Machine-learning estimates for possibly hypothetical materials (not simulated directly):

ML-r²SCAN+rVV10 gives As(0001)/ML PtS$_{2}$ a work per unit area to rigidly separate the interface of 0.28 J/m².